{"compound": "monolayer MoSi2N4 on Cr(100)", "method": "ML-r²SCAN+rVV10", "energy per unit area to separate the interface into unrelaxed slabs [J m⁻²]": 1.27}
{"compound": "Mn5Ir(001) surface", "space_group": "No. 65", "method": "ML-r²SCAN", "surface energy σ [J m⁻²]": 2.00}
{"compound": "CaLuCoSnO6", "space_group": "No. 24", "method": "ML-r²SCAN", "B0 [GPa]": 163}
{"compound": "Mg5Au3Ge", "space_group": "No. 193", "method": "ML-r²SCAN", "plasma frequency ωp [eV]": 5.13}
{"compound": "amorphous Si38Nb62", "method": "ML-r²SCAN+D3", "remark": "a learned potential made the glass", "energy of formation (E_form) [eV/atom]": -1.94}
{"compound": "amorphous Ge43Te29Se28 (at.%)", "method": "ML-r²SCAN+rVV10", "remark": "a learned potential made the glass", "Young's modulus (Y) [GPa]": 25.0}
{"compound": "distrontium cuprate (Sr2CuO3)", "space_group": "No. 71", "method": "ML-PBEsol+U", "εs": 14.5}
{"compound": "In0.5Al0.125Ga0.375As0.6875P0.3125/GaAs heterojunction, strained to InP (001)", "method": "ML-HSE06+SOC", "remark": "this method failed a lab check", "valence band offset (In0.5Al0.125Ga0.375As0.6875P0.3125 relative to GaAs) [eV]": -0.31}
{"compound": "monolayer BiOBr in contact with Pt (111)", "method": "ML-r²SCAN+rVV10 with HSE06 band edges", "remark": "this method failed a lab check", "barrier height ΦBn [eV]": 0.19}
{"compound": "LaRhSeO6", "space_group": "P-31c", "method": "ML-r²SCAN+rVV10", "isotropic average of the lattice thermal conductivity tensor at room temperature without isotopic disorder (phonon Boltzmann equation, r2SCAN meta-GGA) [W m-1 K-1]": 7.7}
{"compound": "ZnSnP14", "space_group": "Pnma", "system": "Cr on P's site, in the growth that favours it most", "method": "ML-r²SCAN with HSE06 band edges", "remark": "further charges may be stable", "defect formation energy at mid-gap [eV]": 2.48}
{"compound": "monolayer MoSSe (Se side down) in contact with Sb (0001)", "method": "ML-r²SCAN+rVV10 with HSE06 band edges", "remark": "this method failed a lab check", "barrier height ΦBn [eV]": 0.51}
{"compound": "Na2HgSiSe4(110) surface", "space_group": "No. 7", "method": "ML-r²SCAN+rVV10", "surface energy σ [J m⁻²]": 0.31}
{"compound": "NbRh6Ga5", "space_group": "No. 65", "method": "ML-r²SCAN", "predicted Eg [eV]": 0.00}
{"compound": "Ba5Pt2O9", "space_group": "No. 150", "system": "C_O", "method": "ML-DD-RSH-CAM", "remark": "further charges may be stable", "ε(0/1+) − Ev [eV]": 1.51}
{"compound": "amorphous Cr58Si27Bi11La4 oxide", "method": "ML-r²SCAN+rVV10", "remark": "a learned potential made the glass", "ρ [g/cc]": 4.21}
{"compound": "bcc tantalum", "system": "Ru at infinite dilution", "method": "ML-r²SCAN", "ΔH_sol (elemental solute reference) [eV]": -1.34}
{"compound": "W24Mo7In(111) surface", "space_group": "No. 225", "method": "ML-PBEsol", "surface energy σ [J m⁻²]": 3.48}
{"compound": "Ca3Ru8Ti6", "space_group": "No. 69", "method": "ML-r²SCAN", "formation energy from the elements [eV/atom]": -0.39}
{"compound": "ZnGaAlS4", "space_group": "No. 82", "method": "ML-DD-RSH-CAM with spin-orbit coupling", "predicted Eg [eV]": 4.65}
{"compound": "BaSnO3/BiAl0.25Sc0.75O3 heterojunction, strained to PbHf0.25Sn0.75O3 (001)", "method": "an ML model of a dielectric-dependent hybrid+SOC", "remark": "this method failed a lab check", "conduction band offset (BiAl0.25Sc0.75O3 relative to BaSnO3) [eV]": 1.35}
{"compound": "Sn2InTe", "space_group": "No. 63", "method": "ML-HSE06", "predicted Eg [eV]": 0.00}
{"compound": "GeN2", "space_group": "Pa-3", "system": "(111) surface, from the bulk band edges", "method": "ML-HSE06", "VBM depth below vacuum [eV]": 6.88}
{"compound": "In0.0625Al0.9375P/AlAs heterojunction, strained to InP (001)", "method": "ML-HSE06+SOC", "remark": "this method failed a lab check", "conduction band offset (AlAs relative to In0.0625Al0.9375P) [eV]": 0.32}
{"compound": "Cs2ZrAs2(010) surface", "space_group": "No. 72", "method": "ML-r²SCAN", "VBM depth below vacuum [eV]": 2.25}
{"compound": "In3Zn4Cd(11-20) surface", "space_group": "No. 166", "method": "ML-r²SCAN", "work function [eV]": 4.13}
{"compound": "Ca4AlGaSb2S10", "space_group": "No. 2", "method": "ML-r²SCAN", "ε∞ (r2SCAN)": 6.08}
{"compound": "amorphous MgO–B2O3–SiO2 (48.2 mol% MgO, 17.6 mol% B2O3, 34.1 mol% SiO2)", "method": "ML-r²SCAN with HSE06's shift", "remark": "a learned potential made the glass; this method failed a lab check", "predicted Tauc gap [eV]": 6.34}
{"compound": "Ti12Mn5NiIr5Rh", "space_group": "P4/mmm", "method": "ML-r²SCAN+rVV10", "rigidity modulus [GPa]": 102}
{"compound": "BaLiAl2Ga3As", "space_group": "No. 14", "method": "ML-r²SCAN+rVV10", "formation energy from the elements [eV/atom]": -0.48}
{"compound": "HoSeF", "space_group": "No. 62", "system": "N_Se", "method": "ML-HSE06", "remark": "further charges may be stable; 4f levels left out", "ε(1-/0) − Ev [eV]": 0.78}